Approximate values from a learned model for materials that may not exist.

ML-r²SCAN run on Ge5Lu5Si2 (Cmcm) finished: atomisation energy per atom = 4.96 eV/atom
ML-r²SCAN run on Mg2Rh2Ir (C2/m) finished: cohesive energy including spin-orbit coupling = 4.41 eV/atom